Rough figures, taken from calculations and perturbed at random

Calculations on Ga_int with charge +3 in CaF2 (fluorite-type) with approximate HSE06 (remark: r2SCAN's barrier changed by -0.60 eV from the smaller supercell to the larger, so it may not be converged in the cell's size) yield a migration barrier (in all three dimensions) of 1.35 eV.
Calculations on As on N's site next to F on N's site in wurtzite GaN with approximate HSE06 yield a binding energy evaluated at mid-gap of 0.42 eV.